Q: What does ML-r2SCAN meta-GGA give for Co2SeS3 (Pm)?
A: The ΔEf is -0.41 eV/atom.

Task: estimate the ML-r2SCAN+rVV10 result for a-SiO2-B2O3-BaO-Li2O (molar ratio 74.4:8.3:14.4:2.8) (remark: a learned potential made the glass).
Answer: density (d) 2.75 g/cm³

Q: What does ML-DFT (PBEsol) give for the (101) surface plane of intermetallic La8ScMg2 (C2/m)?
A: The specific surface energy is 0.85 J m⁻².

Q: What does ML-r2SCAN+rVV10 give for a-HfO2-La2O3-Al2O3 (molar ratio 87:9.6:3.4) (remark: a learned potential made the glass)?
A: The Young's modulus (Y) is 132 GPa.

Q: What does ML-r2SCAN with HSE06 band edges give for a carbon atom occupying a selenium lattice site (C_Se) in YSeS (Immm) (remark: further charges may be stable)?
A: The (−/0) thermodynamic transition level above the valence band edge is 1.23 eV.

Task: estimate the ML-r2SCAN+rVV10 result for I-4 Ti3Ge(100) on Fm-3m MgO(100) (remark: this method failed a lab check).
Answer: work of separation 1.27 J m⁻²

Q: What does ML-r2SCAN+rVV10 with HSE06 band edges give for Ti(0001) on K-ended cubic perovskite-type KMgF3(001)?
A: The n-type Schottky barrier is 2.60 eV.

Task: estimate the ML-HSE06 + spin-orbit coupling result for In0.5625Ga0.4375P/Al0.875Ga0.125As on Si(001) (remark: this method failed a lab check).
Answer: conduction band offset of Al0.875Ga0.125As with respect to In0.5625Ga0.4375P -0.06 eV

Task: estimate the ML-r2SCAN+rVV10 result for Li2InTe (lithium indium telluride) (Fm-3m).
Answer: modulus of rigidity 12.6 GPa

Q: What does ML-r2SCAN meta-GGA give for the (001) surface plane of Mg2Si2AsP3 (C2) (from the bulk band edges)?
A: The IP is 5.00 eV.

Q: What does ML-r2SCAN with HSE06 band edges give for Si on Al's site in Bi3Al5O12 (Ia-3d) (in the growth that favours it most) (remark: further charges may be stable)?
A: The formation energy for EF in the middle of the band gap is 0.99 eV.

Task: estimate the ML-r2SCAN meta-GGA result for ScGaSi (C2/m).
Answer: B0 93 GPa